Calculated results with some random noise added

When C on O's site next to interstitial Cu in monoclinic HfO2 in P21/c is calculated with approximate HSE (remark: the host may rearrange around C_O–Cu_i(+4); a level of C_O–Cu_i may be missing), the binding energy (positive if they attract) (C_O(+3) + Cu_i(+1) → C_O–Cu_i(+4)) is -0.19 eV.